a-SiAlYOx (Si:Al:Y = 79:16:5) was studied in ML-r²SCAN (remark: a learned potential made the glass), where its E_form equals -2.98 eV atom⁻¹. amorphous Si93Y7 oxide was studied in ML-r²SCAN (remark: a learned potential made the glass), where its E_form equals -2.97 eV atom⁻¹. Within ML-r²SCAN, amorphous La48Si28Al24 oxide (remark: a learned potential made the glass) is found to have an E_form of -3.40 eV atom⁻¹. amorphous Si42Al40Ta11Y7 oxynitride with 17% N was studied in ML-r²SCAN (remark: a learned potential made the glass), where its E_form equals -2.69 eV atom⁻¹.